# Output of a DFT surrogate (not first-principles results)

According to ML-HSE06 with spin–orbit coupling, the GaAs/In0.4375Al0.1875Ga0.375As heterojunction on a (001) InP substrate (remark: this method failed a lab check) has a hole barrier from the first layer into the second of 0.3 eV. At the ML-r²SCAN+rVV10 level, orthorhombic Sn4H10B8S6 [Pccn] shows a hole mass of 1.3 m_e. At the ML-r2SCAN level, tetragonal Ti2MnRe5Mo5 [P4/mmm] shows a plasma frequency of 4.1 eV. At the ML-r2SCAN level, Be3CuGa [Pnma] shows a bulk modulus of 124 GPa. At the ML-r²SCAN with HSE06 band edges level, Sm replacing Sr in cubic strontium metasilicate (SrSiO3) [Pm-3m] (remark: further charges may be stable; 4f levels left out) shows a transition level above valence band (+1/0) of 4.7 eV. At the ML-r²SCAN+rVV10 level, a-La–Si–Hf–O (24.3 at.% La, 10.5 at.% Si, 2.6 at.% Hf and 62.6 at.% O) (remark: a learned potential made the glass) shows a density of 5.7 g/cm³. At the ML-r2SCAN level, Co4B3MoO12 [C2/c] shows a mean electron effective mass of 9 m_e. According to ML-r2SCAN, paired Ga-on-Ge and Ge-on-Ga antisites in orthorhombic FeGaGe [Fddd] (charge: 0) has an energy to exchange two nearby atoms of 0.0 eV. At the ML-RPBE level, the (10-17) rhombohedral Ti3WS6 surface [R-3] shows an adsorption energy of OH by RPBE of -0.9 eV. According to ML-r²SCAN+U, Cs5CdZn4F15 [P63/mmc] has a formation energy of -2.8 eV/atom. According to ML-r2SCAN, amorphous Ni84B16 (remark: a learned potential made the glass) has a formation energy of 0.0 eV/atom. At the ML-r²SCAN+rVV10 with HSE06 band edges level, the K2PtCl4 (111)/Cu2ZnSnSe4 (100) interface shows a valence offset (film less substrate) of -0.9 eV. According to ML-r2SCAN, a VPt contact on AlP (001) has an interface energy of 0.8 J/m². According to ML-r2SCAN, triclinic TlCo9(OH)10F20 [P-1] has a formation energy of -1.7 eV/atom. At the ML-r2SCAN level, Li4Pb12SiO16 [I-43m] shows a mean electron effective mass of 0.6 m_e. According to ML-HSE06, a Se vacancy defect in tetragonal LiAc2CuO2Se2 [P-4m2] (remark: further charges may be stable) has a transition level above valence band (+1/0) of 0.9 eV. At the ML-r²SCAN with HSE06's shift level, amorphous Al62Si23B15 oxynitride with 39% N (remark: a learned potential made the glass; this method failed a lab check) shows a predicted Tauc gap of 5.0 eV. At the ML-r2SCAN level, monoclinic Ca3SrGe2O8 [P2_1/c] shows a formation energy of -2.8 eV/atom. At the ML-r2SCAN level, Ca2In on diamond(111) shows an interface energy of 3.1 J/m². At the ML-r²SCAN+U level, a neutral O vacancy defect in triclinic Co3Fe4(AsO4)6 [P-1] (O-rich) shows a formation energy of 2.3 eV. At the ML-r2SCAN level, trigonal CuAl2SiBS7 [P3_1] shows a hole mass of 3 m_e. At the ML-r²SCAN+rVV10 with HSE06 band edges level, P31c Si3N4(10-10) on R3m MoS2(0001) shows a valence offset (film less substrate) of -0.3 eV. At the ML-HSE06 level, the Al self-interstitial in orthorhombic LAH (LiAlH4) [Pnma] (remark: further charges may be stable) shows a transition level above valence band (0/-1) of 4.7 eV. At the ML-r²SCAN+rVV10 level, WSi-terminated W5Si3 (110) covered by Cd (0001) (remark: this method failed a lab check) shows a work of separation of 2.3 J/m². According to ML-r²SCAN+rVV10, the (40-1) monoclinic Zr3Bi4 surface [C2/m] has a work function of 4.3 eV. According to ML-r²SCAN+rVV10, paired Se-on-O and O-on-Se antisites in triclinic OSe [P1] (charge: 0) has an energy to exchange two nearby atoms of 2.1 eV. At the ML-r2SCAN level, the (103) surface of LaAu2Zn5 [Immm] shows a work function of 3.9 eV. At the ML-r²SCAN+rVV10 level, paired B-on-Cu and Cu-on-B antisites in tetragonal Cu2InBTe4 [I-4] (charge: 0) shows an energy to exchange two nearby atoms of 2.1 eV. According to ML-r2SCAN, DyCu7Mg5 [Imm2] (remark: 4f levels left out) has a predicted band gap of 0.0 eV. According to an ML model of the study of a defect (r²SCAN, against HSE06's band edges), Ga replacing Si in tetragonal CdZnSi2As4 [I-4] (remark: further charges may be stable) has a defect's formation energy in mid-gap, under the growth that favours it of -0.1 eV. At the ML model of a dielectric-dependent hybrid with spin–orbit coupling level, the CaTiO3/LaScO3 heterojunction on a (001) Ba0.5Pb0.5Zr0.5Sn0.5O3 substrate (remark: this method failed a lab check) shows an electron barrier from the first layer into the second of 2.3 eV. According to ML-r²SCAN+rVV10, orthorhombic K3Ca2USe6 [Pna2_1] has a formation energy of -1.8 eV/atom.